Source of all values: a machine-learned model estimating the named method's output, not calculations or measurements. Some random noise has been added.

Our estimated r²SCAN estimate of the best-site segregation energy (interface minus semiconductor interior) for a single niobium interstitial at the interface of Si(111) with an overlayer of Pt (remark: an idealized interface) is -2.3 eV.
For the Pd(111)/Pt-terminated PtCoO₂(0001) (delafossite structure) interface with an amount of hydrogen equivalent to 0.86 ML (remark: this method has passed no lab check, and failed one on pairs that react), estimated r²SCAN+rVV10 gives the interfacial work of separation as about 2.57 J/m².
In the estimated HSE06 description of Pd on Ge's site next to interstitial Cr in zinc-blende SiGe (F-43m, an ordered alloy), the complex binding energy for neutral pair from neutral constituents (energy released on pairing) is 2.1 eV.
This section concerns the Pd(111)/MgAl₂O₄(001) (spinel structure) interface after the addition of 5.4 atoms of sulfur per square nanometre (remark: this method failed a lab check: a work of adhesion's change between two substrates), whose impurity-modified work of separation in estimated r²SCAN+rVV10 is 0.61 J/m².
At the estimated r²SCAN level, the separation energy per unit area (after relaxation, impurity kept on the side that minimizes the energy) for WC-terminated W₂C(110) (ζ-Fe2N structure) coated with Ca(001), with 1.3e15 atoms/cm² of chlorine at the boundary (remark: not checked against measurements) is 0.97 J/m².
Method: estimated HSE06; property: binding energy (positive if they attract) (between neutral defects); structure: the Ge-F pair (Ge_B–F_i) in zinc-blende BN; value: 3.5 eV.
Checked the estimated HSE06 binding energy Eb (> 0 is attractive) for neutral pair from neutral constituents for interstitial B next to interstitial Zr in α-quartz SiO2 (P3221) and got 2.52 eV.
System: the La(111)/TaC(110) (rock salt structure) stack with silicon at 5.9 atoms per nm² between the layers (remark: not checked against measurements); functional: estimated r²SCAN; work of separation after relaxation: about 3.1 J/m².
